Estimates, from a fitted model

ML-estimated energy of formation [eV/atom]:
molybdenum(III) oxide (Mo2O3): -1.90
Ho-Ir compound Ho5Ir2: -0.71
ZrSi3: -0.56
rubidium hexafluorophosphate (RbPF6) (Pa-3): -2.99
Fe2Gd3Sb3As2: -0.87
indium oxide InO2: -1.53
Bi-Ir compound Bi2Ir5: 0.09
nickel nitride NiN6: 0.61
Dy-Fe-Sn compound DyFe2Sn: -0.34
Mn-Rh-Ir compound MnRhIr2: -0.21
Eu-Tl compound EuTl (Pm-3m): -0.55
Al3Sb: -0.04
Tl-Cu compound TlCu: 0.09
strontium aluminum tin oxide Sr2Al2Sn2O9: -2.86
trisodium phosphate (Na3PO4): -2.51
lithium cerium zinc chloride Li3CeZn2Cl10: -2.03
Rb3YCdBr5Cl3: -2.02
strontium neodymium oxide Sr2NdO5: -2.82
indium sulfide In3S2 (R32): -0.50
nickel palladium oxide Ni2PdO4: -1.01
Sc2O: -2.23
GaClO (Pnma): -1.88
BaAs6H8I2O19: -1.33
TlHF2: -1.70
calcium molybdenum oxide Ca3MoO6: -2.94
copper titanate (CuTiO3): -2.30
MnPd2O6: -0.87
aluminum mercury chloride Al2HgCl8: -1.53
Tl2SCl2O5: -1.06
Rb2BPdCl7: -1.49
DySH: -1.71
AgCNCl: 0.03